Rough figures, taken from calculations and perturbed at random

Within approximate r2SCAN, interstitial Cr diffusion in HfO2 (Pca21) (polar orthorhombic, charge +3, unpaired electrons: 3) is found to have a hopping barrier for long-range diffusion (along [0 0 1]) of 2.24 eV. Within approximate r2SCAN, N on interstitial sites [-1] in SnO (P4/nmm) (tetragonal) (remark: In r2SCAN a form with the displaced host atom further from the guest, or the host further rearranged, lies up to 0.5 eV below the lowest compact form) is found to have a migration barrier (within the (0 0 1) plane) of 1.34 eV. Within approximate HSE06, Sc on Mg moving with a neighbouring V_Mg carrying total charge -1 in rock-salt MgO is found to have an energy barrier for diffusion (excluding formation) (in all three dimensions) of 3.04 eV. Within approximate r2SCAN, mobile interstitial Zn in charge state 0 in C (diamond-cubic) (remark: At the lowest form the closed shell isn't the lowest electronic state; In r2SCAN, at the lowest form, the triplet lies only -0.04 eV from the closed shell before it relaxes, and no path was calculated in it) is found to have a migration enthalpy (along [1 0 -1]) of 2.11 eV. Within approximate r2SCAN, Cl interstitial [-1] in BN (zinc-blende) (remark: The final single points moved r2SCAN's barrier by +0.13 eV, so it depends on the k-points, or on which electronic state a run finds; At the highest saddle the closed shell isn't the lowest electronic state; If the spin changes on the way, to 2 unpaired electrons, the barrier in r2SCAN in the smaller cell could be as low as 2.69 eV) is found to have a migration barrier (in all three dimensions) of 2.87 eV. Mg hopping via vacancies in InP (F-43m) (zinc-blende, on In's site, paired with a vacancy of In, charge -4) was studied in approximate HSE06 (remark: The guest and the vacancy have formal charges of one sign, so they may repel, and be kept together only by the definition; In r2SCAN a form with the empty site further from the guest, or the host further rearranged, lies up to 0.2 eV below the lowest compact form), where its migration energy (in all three dimensions) equals 0.95 eV. Within approximate r2SCAN, substitutional Mg on the Ni sublattice diffusing with a Ni vacancy in NiSi2 (fluorite-type) (remark: In r2SCAN the search met a form with two or more host atoms on other elements' sites, 2.6 eV under the path's top; The r2SCAN search in 96 sites also met a path whose top is at only about 3.5 eV) is found to have a migration enthalpy (in all three dimensions) of 4.34 eV. Within approximate HSE06, interstitially diffusing Br, q = +1 in zinc-blende ZnSe is found to have a hopping barrier for long-range diffusion (in all three dimensions) of 0.57 eV.